- triclinic C₁₂H₁₃N₃ in P1̄, no. 2: ML-r2SCAN+rVV10 electron effective mass m* 5.3 mₑ
- monoclinic NaBa₃Ni₅Ag in P2₁/m, no. 11: ML-DFT (r2SCAN) estimated band-gap energy 0.00 eV
- triclinic SnVO(PO₄) in P1̄, no. 2: ML-r2SCAN+U (remark: without LO-TO splitting) highest Γ-point phonon frequency 1068 cm^-1
- amorphous Zr₀.₄Al₀.₂₇La₀.₂₁Nb₀.₁₂O₁.₈₂: ML-r2SCAN with HSE06's shift (remark: a learned potential made the glass; this method failed a lab check) estimated optical band gap (Tauc) 4.72 eV